# Predictions of a model fitted to DFT for possibly hypothetical materials

Q: What does ML-r2SCAN give for RhTe2 in Pa-3, No. 205?
A: The bulk modulus K is 103 GPa.

Q: What does ML-r2SCAN with HSE06 band edges give for the Cl_O defect in Zr7Ti3O20 in Cmmm, No. 65 (remark: further charges may be stable)?
A: The (0/+) donor level above the valence band is 3.65 eV.

Q: What does ML-HSE06 give for YCd2SnAu4Se6S2 in Cm?
A: The predicted electronic band gap is 0.00 eV.

Q: What does ML-DD-RSH-CAM give for the N_O defect in CuSr2O2Br in R-3m, No. 166 (remark: further charges may be stable)?
A: The (-/0) acceptor level above the valence band is 3.41 eV.

Task: estimate the ML-r2SCAN result for Ti4Pt2Cu3 in C2/m.
Answer: free-carrier plasma frequency 2.57 eV

Task: estimate the ML-r2SCAN+U result for CrBe11O12 in P4_2/mmc, No. 131.
Answer: hole effective mass 9.7 m_e

Task: estimate the ML-r2SCAN result for B-Si-Al-Ca-O glass (cation ratio B:Si:Al:Ca = 48:22:21:9) (remark: a learned potential made the glass).
Answer: εs 5.11

Task: estimate the ML-r2SCAN+D3 result for germanium-antimony-selenium glass (11 at.% Ge, 18 at.% Sb and 71 at.% Se) (remark: a learned potential made the glass).
Answer: predicted bandgap without tail states 1.43 eV

Task: estimate the ML-r2SCAN+rVV10 result for the ThHfTe4 bilayer (remark: this method failed a lab check).
Answer: W_sep 0.278 J m-2

Task: estimate the ML-r2SCAN result for AlSb(001) covered by PtBi.
Answer: interface energy E_int 0.02 J m-2

Task: estimate the ML-r2SCAN+rVV10 result for the Re(0001)/Si3N4(10−10) (α-silicon nitride structure) interface (remark: this method failed a lab check).
Answer: ideal work of separation 2.72 J m-2

Q: What does ML-r2SCAN give for Al2CuPtLa in P4/nmm, No. 129?
A: The heat of formation is -0.83 eV atom⁻¹.

Q: What does ML-HSE06 give for K2CuF7 in P21/c?
A: The predicted electronic band gap is 2.97 eV.

Q: What does ML-r2SCAN give for Dy3ReO7 in C2221?
A: The hole effective mass is 2.98 m_e.

Task: estimate the ML-HSE06 result for Bi2AcO4At in P4/mmm, No. 123.
Answer: predicted electronic band gap 1.37 eV

Q: What does ML-r2SCAN+rVV10 with HSE06 band edges give for Ga vacancy in In3Ga2B4Sb9 in Cc (in the growth that favours it most) (remark: further charges may be stable)?
A: The formation energy with the Fermi level at midgap is 1.61 eV.